Estimated by a model fitted to DFT

formula & space group & case & method & remark & result \\
\hline
wurtzite AlN & P63mc & single Ta atom replacing Al in the first coordination shell of one B atom in place of a host Al atom & ML-HSE06 & shallow levels aren't counted & thermodynamic charge transition level (0/-1) from the valence band 5.27 eV \\
monoclinic HfO2 & - & nearest-neighbor pair of interstitial N and Ca in place of one Hf atom & estimated HSE06 & - & fixed-charge binding energy (q = 0) 1.7 eV \\
3C-SiC & F-43m & nearest-neighbor pair of an extra, interstitial nickel atom and an extra, interstitial hydrogen atom & ML-estimated HSE06 & shallow levels aren't counted & +1/-1 level relative to the VBM 1.86 eV \\
zinc-blende GaAs & - & interstitial chlorine beside indium at a gallium site & ML-predicted HSE06 & - & binding energy of the -1 complex 0.15 eV \\
α-quartz SiO2 & - & first-neighbour pair formed by the As_Si substitutional defect and Na occupying one Si site & ML-HSE06 & shallow levels aren't counted & +1/0 level below the conduction band minimum 6.53 eV \\
diamond-cubic Ge & - & F_i interstitial beside substitutional Re on the Ge sublattice & ML-predicted HSE06 & - & charge-conserving binding energy for Re_Ge(+1) + F_i(-1) → Re_Ge–F_i(0) 0.7 eV \\
rutile GeO2 & - & Ga on Ge's site next to Li on Ge's site & ML-estimated HSE06 & - & binding energy (positive if they attract) (between neutral defects) 1.06 eV \\